BiLa5Te4 (I4/mmm) was studied in ML-r²SCAN+rVV10 (remark: probably metallic, and in good metals electrons carry most of the heat), where its theoretical minimum κL equals 0.41 W/m·K.